Estimated by a model fitted to DFT

crystal; theory; remark; W_sep [J m-2]
R-3m CuRhO2(01-12) on F-43m AlSb(100); estimated r2SCAN+rVV10; -; 1.73
Ni(001) on top of spinel-structured MgAl₂O₄(001); estimated r2SCAN+rVV10; this method failed a lab check: a work of adhesion's change between two substrates; 1.2
Fd3̄m LaNi₂(111)/P4̄m2 HgCdTe₂(100) [zincblende (110)] stack; estimated r2SCAN+rVV10; this method failed a lab check: work of separation; 2.03
Fm-3m Pd(110) on Fd-3m LaRu2(110); estimated r2SCAN+rVV10; -; 4.48
Pm3̄m TbZn(100)/Pm3̄n Mo₃Si(100) stack; estimated r2SCAN+rVV10; -; 4.02
P63/mmc Zr(0001) on Pnma LaFeO3(100); estimated r2SCAN+rVV10; this method failed a lab check: work of separation; 3.27
P6₃/mcm Hf₅Ge₃(101̄0)/P6₃/mcm Zr₅Ge₃(101̄0) stack; estimated r2SCAN+rVV10; -; 4.58
Pnma LaBO₃(100)/P6₃mc ZnO(101̄0) stack; estimated r2SCAN+rVV10; -; 1.08
P6₃/mmc Ru(101̄0)/Fm3̄m BaF₂(110) stack; estimated r2SCAN+rVV10; this method failed a lab check: work of separation; 1.03
Im3̄m Li(110)/P6/mmm MgB₂(101̄0) stack; estimated r2SCAN+rVV10; -; 2.88
R-3 ZnTiO3(0001) on Fm-3m Rb2Se(111); estimated r2SCAN+rVV10; -; 0.69
Fm-3m ScS(100) on Cmce BaB2Se6(001); estimated r2SCAN+rVV10; this method failed a lab check: work of separation; 0.48
Fm3̄m ScSe(100)/P6₃22 Ni₃N(0001) stack; estimated r2SCAN+rVV10; -; 2.72
F-43m NiMnSb(110) on Pa-3 CuS2(100); estimated r2SCAN+rVV10; -; 1.83
Fm3̄m Au(111)/Cmcm ScGe₂(010) stack; estimated r2SCAN+rVV10; -; 2.48
Im3̄m W(100)/P4/mbm Nb₃B₂(100) stack; estimated r2SCAN+rVV10; -; 6.56
I4/mmm In(001)/Fd3̄m LiGa(110) stack; estimated r2SCAN+rVV10; -; 1.17
TiAl(101) on TiSi(110) (FeB structure); estimated r2SCAN+rVV10; this method has passed no lab check, and failed one on pairs that react; 3.04
Pnma PdSi(011)/P4₂/mnm IrO₂(101) stack; estimated r2SCAN+rVV10; -; 2.82
P6/mmm HfB2(11-20) on Pm-3n W(100); estimated r2SCAN+rVV10; -; 5.42
I4₁md TaAs(103)/I4̄2d CuInSe₂(110) stack; estimated r2SCAN+rVV10; this method failed a lab check: work of separation; 0.77
Pm3̄n V₃Sn(110)/I4̄2m NiSi₃P₄(102) stack; estimated r2SCAN+rVV10; this method failed a lab check: work of separation; 4.66
P63/mmc Pt2Si3(10-10) on R-3m NaErS2(10-14); estimated r2SCAN+rVV10; this method failed a lab check: work of separation; 0.94
Pm3̄m PrCd(110)/Fd3̄m PrPt₂(110) stack; estimated r2SCAN+rVV10; -; 2.84
Im3̄m Cs(111)/P6₃/mmc WSe₂(0001) stack; estimated r2SCAN+rVV10; this method failed a lab check: work of separation; 0.46
Im3̄m V(110)/P6₃/mmc MnBi(101̄0) stack; estimated r2SCAN+rVV10; -; 2.71
I4/mcm Zr2Ni(101) on Fm-3m GeTe(100); estimated r2SCAN+rVV10; this method failed a lab check: work of separation; 2.91
Pm3̄m NbRh₃(110)/Pnma PrScO₃(100) stack; estimated r2SCAN+rVV10; this method failed a lab check: work of separation; 2.37
P21/m PbTi3O7(100) on Fm-3m NaCl(110); estimated r2SCAN+rVV10; -; 0.64
P6₃/mmc Tm(101̄0)/P4₂/mnm MoO₂(101) stack; estimated r2SCAN+rVV10; -; 4.39
P6₃/mmc Zn(101̄0)/Cmcm TiSi₂(001) stack; estimated r2SCAN+rVV10; -; 1.74
P6₃/mmc V₂AlC(0001)/Fm3̄m SrTe(100) stack; estimated r2SCAN+rVV10; this method failed a lab check: work of separation; 1.31